intermetallic TiAgAl2 in P4/mmm, #123, (001) face by ML-DFT-r2SCAN => surface formation energy 1.58 J/m2
WSi3 on amorphous HfO2 with 4.5 O/nm² between them by ML-DFT-r2SCAN (remark: a learned potential made the glass; this method failed a lab check) => effective work function of the metal on the dielectric 3.99 eV